Compound; Symmetry; Method; Static dielectric constant ε0
NaBaPO₄; R3̄; ML-r2SCAN; 10